Note: every value here is a machine-learned estimate of the named method's result; none was calculated or measured. Some random noise has been added.

The interfacial segregation energy (energy at the preferred interface site, taking the semiconductor interior as zero) obtained with ML-estimated r2SCAN for the Na_i defect located at the Si(001)/RuZn3 (relaxed from COD 7007706) boundary (remark: an idealized interface) is -2.1 eV.
Checked the ML-estimated r2SCAN interfacial dopant segregation energy for an interface between ScRh and SiGe(110) containing a single Cr interstitial (remark: an idealized interface) and got -1.2 eV.
In the case of Mn at an interstitial site in the interfacial region of ScRu/Si(111) (remark: an idealized interface), the segregation energy from ML-estimated r2SCAN is -2.7 eV.
The segregation energy per dopant atom obtained with ML-estimated r2SCAN for Pd at an interstitial site placed at the Y5Ge3 (Mn5Si3 type)-on-Si(111) interface (remark: an idealized interface) is -1.8 eV.
In this work, the best-site segregation energy for an interface between PtSn4 and SiGe(110) containing substitutional Sn on the Si site (remark: an idealized interface) at the ML-estimated r2SCAN level is about -0.5 eV.
The ML-estimated r2SCAN result for the segregation energy (best interface site versus semiconductor bulk, negative values favour pile-up) of Na at an interstitial site at the interface of Nb3Ir on Si(111) (remark: an idealized interface) is -1.8 eV.
Using ML-estimated r2SCAN, we find that the segregation energy per atom (most stable interface position minus a position inside the semiconductor) for Zn occupying one Si site at the junction of Nb and SiGe(001) (remark: an idealized interface) is -1.0 eV.
Density functional theory with ML-estimated r2SCAN puts the best-site segregation energy (interface minus semiconductor interior) for Bi on the Ge sublattice at the interface between Ta5Si3 and Ge(001) (remark: an idealized interface) at -1.75 eV.
ML-estimated r2SCAN puts the segregation energy for an interface between Ru and Ge(110) containing interstitial C (remark: an idealized interface) at about -3.0 eV.
With the ML-estimated r2SCAN functional, the segregation energy (dopant energy at the best interface site minus that inside the semiconductor) for NbGe2 (CrSi2 type) on Si(110) with the Ru interstitial at the interface (remark: an idealized interface) works out to -2.2 eV.
We report the ML-estimated r2SCAN segregation energy per dopant atom for the Li_i defect at the interface between NbPd3 and Ge(001) (remark: an idealized interface) as about -1.20 eV.
Result for Zn on the Si sublattice at the Si(111) face beneath a layer of Y3Ge5 (AlB2 type with ordered vacancies) (remark: an idealized interface), ML-estimated r2SCAN level, interfacial segregation energy: about -0.83 eV.
For Zn on the Si sublattice at the interface between Pb and Si(001) (remark: an idealized interface), the ML-estimated r2SCAN energy of segregation (dopant at the optimal interface site minus dopant in the semiconductor) is -1.6 eV.
Question: For an interface between Y2In and Si(111) containing an interstitial C atom (remark: an idealized interface), what is the segregation energy (energy change on moving the dopant from inside the semiconductor to its most stable interface site) in ML-estimated r2SCAN? Answer: about -3.87 eV.
In the case of In on a host lattice site in the interfacial region of Na/Si(001) (remark: an idealized interface), the interface segregation energy (referenced to the dopant inside the semiconductor, negative if the best interface site attracts it) from ML-estimated r2SCAN is about -1.6 eV.
For a single Nb interstitial at an interface site in the Gd/Si(001) stack (remark: an idealized interface), ML-estimated r2SCAN gives the interface segregation energy as -2.1 eV.
The ML-estimated r2SCAN bulk-to-interface segregation energy for Bi occupying one Si site located at the SiGe(001)/TiSi boundary (remark: an idealized interface) is -1.2 eV.
Result for a single C interstitial at the boundary between SiGe(001) and a film of Zr2Si (remark: an idealized interface), ML-estimated r2SCAN level, segregation energy per atom (most stable interface position minus a position inside the semiconductor): about -3.1 eV.
